# Surrogate-model predictions for materials that may not exist (not first-principles results)

We ran ML-r²SCAN shifted to the HSE06 gap on trigonal Na₃U₂TeO₉ in P-3m1, No. 164 and found that its direct absorption at 589 nm is 1 per μm.